Surrogate-model predictions

According to ML-predicted HSE06, the complex formed by interstitial Mn and a Zr-for-Hf substitution in monoclinic hafnia (remark: shallow levels aren't counted) has a transition level below conduction band (-1/-2) of 0.08 eV.